Calculated results with some random noise added

When a F_O-v_O pair in rutile GeO2 is calculated with approximate HSE06, the E_bind (positive means attraction) for F_O• + v_O× + e⁻ → (F_O–v_O)× is 0.63 eV.